Surrogate-model predictions

monoclinic HfO2 (space group P21/c), Al on Hf's site next to interstitial N | ML-estimated HSE06 | complex binding energy ((Al_Hf-N_i)^× formed from Al_Hf′ + N_i^•, energy cost of separating the pair): 1.38 eV
tetragonal O3SrTi, Ga_Sr-Ca_Sr associate | surrogate HSE06 | complex binding energy (Fermi level at the host's own trapped hole's level, energy cost of separating the pair): -0.05 eV
C (space group Fd-3m), Zn on C's site next to interstitial F | ML-HSE06 (remark: shallow levels aren't counted) | triple acceptor level (-3/-2) below E_c: 0.92 eV
hexagonal La2O3 (space group P-3m1), C on O's site next to interstitial O | surrogate HSE06 | complex binding energy ((C_O-O_i)′′′′ formed from C_O′′ + O_i′′, energy cost of separating the pair): -0.26 eV
alpha-BeO, Ni_i-Li_Be associate | ML-predicted HSE06 | complex binding energy ((Li_Be-Ni_i)^× formed from Li_Be′ + Ni_i^•, energy cost of separating the pair): 1.06 eV
fluorite-type CaF2, interstitial palladium diffusion, +2 charge state | ML-estimated HSE06 | migration barrier: 2.13 eV
CdTe (cadmium telluride), Cr_i-Ga_Cd associate | ML-HSE06 (remark: shallow levels aren't counted) | triple donor level (+2/+3) above E_v: 0.04 eV
α-Al2O3, Cr_i-P_O associate | ML-HSE06 (remark: shallow levels aren't counted) | donor level (0/+1) below E_c: 3.65 eV
monoclinic ZrO2 (space group P21/c), Sr on Zr's site next to interstitial O | ML-predicted HSE06 | complex binding energy ((Sr_Zr-O_i)′′′′ formed from Sr_Zr′′ + O_i′′, energy cost of separating the pair): -0.13 eV
alpha-quartz O2Si, N_i-B_Si associate | ML-estimated HSE06 | complex binding energy ((B_Si-N_i)′′ formed from B_Si′ + N_i′, energy cost of separating the pair): -1.04 eV
GaAs (gallium arsenide), Li_i-P_Ga associate | ML-estimated HSE06 | complex binding energy (Fermi level in the middle of the gap, energy cost of separating the pair): -0.02 eV
Y2O3 (space group Ia-3), Ba migration by the vacancy mechanism, bixbyite, on Y's site, paired with a vacancy of Y, charge -4 | ML-r2SCAN | migration barrier: 2.73 eV
h-BN (space group No. 194), Se_N-K_B associate | estimated HSE06 (remark: shallow levels aren't counted) | double donor level (+1/+2) above E_v: 0.12 eV
wurtzite AlN (space group P63mc), Ca on Al's site next to Cl on N's site | estimated HSE06 (remark: shallow levels aren't counted) | donor level (0/+1) above E_v: 5.27 eV
MgO (magnesium oxide), N_O-Ca_Mg associate | surrogate HSE06 (remark: shallow levels aren't counted) | donor level (0/+1) above E_v: 1.11 eV
4H-CSi, Ni_i-As_Si associate | estimated HSE06 | complex binding energy (neutral pair from neutral constituents, energy cost of separating the pair): 0.82 eV